Surrogate-model predictions

HfZrO4 (Pc), vacant Hf site paired with a K_i interstitial, an ordered alloy by surrogate HSE06 -> energy gain upon v_Hf(0) + K_i(+1) → v_Hf–K_i(+1) 1.8 eV
anatase TiO2 (I41/amd), Ni interstitial adjacent to a single Ni interstitial by estimated HSE06 -> binding energy for all-neutral constituents 0.27 eV
InGaZnO4 (P2/m), one Zn atom in place of a host Ga atom next to Zr occupying one In site, an ordered alloy by estimated HSE06 -> fixed-charge binding energy (q = 0) 0.39 eV
alpha-quartz SiO2 (P3221), single Ba atom replacing Si and one Li atom in an interstitial position on neighbouring sites by surrogate HSE06 -> defect-pair binding energy for Ba_Si(-2) + Li_i(+1) → Ba_Si–Li_i(-1) 2.91 eV
tetragonal SrTiO3, complex of the Cu interstitial and Na occupying one Sr site at nearest-neighbour separation by ML-HSE06 (remark: shallow levels aren't counted) -> transition level for +2/+1 relative to the VBM 0.48 eV
β-Si3N4, carbon on the nitrogen site paired with tin substituting for silicon by ML-predicted HSE06 -> binding energy of the -3 complex -1.09 eV
4H-SiC, nearest-neighbour pair of Te occupying one Si site and Be substituting for C by ML-predicted HSE06 -> binding energy when E_F lies at mid-gap 3.22 eV
cubic BN, +1 state of Cr interstitial by ML-predicted r2SCAN -> migration barrier 1.45 eV
wurtzite GaN, C_Ga-Hf_Ga pair by estimated HSE06 -> equilibrium binding energy at mid-gap 0.04 eV
alpha-Al2O3 (R-3c), vacancy on the Al sublattice immediately neighbouring the Se-on-O substitution by estimated HSE06 -> complex binding energy with E_F at the conduction band's bottom 1.17 eV
C, Fe(i) in the +1 charge state, diamond-cubic by estimated r2SCAN -> kinetic barrier to long-range diffusion 1.29 eV
fluorite CeO2, substitutional Sc on the Ce site and a single C atom replacing Ce on neighbouring sites by ML-HSE06 -> charge-conserving binding energy for C_Ce(-2) + Sc_Ce(-1) → C_Ce–Sc_Ce(-3) 0.31 eV
silicon, nearest-neighbour pair of the Te-on-Si substitution and Pd at a site normally held by Si by ML-estimated HSE06 -> energy lowering upon pairing, Pd_Si(0) + Te_Si(+2) → Pd_Si–Te_Si(+2) 0.85 eV
bixbyite In2O3, extra, interstitial hydrogen atom beside beryllium on the indium site by ML-predicted HSE06 -> binding energy (positive if they attract) (Fermi level at the conduction band's bottom) 1.11 eV
wurtzite AlN (P63mc), Ni on Al's site next to interstitial Cl by ML-estimated HSE06 -> neutral binding energy 3.12 eV
Ga2O3, Re on the Ga site paired with a Ga vacancy [+1], β-phase by surrogate r2SCAN -> energy barrier for diffusion (excluding formation) 3.12 eV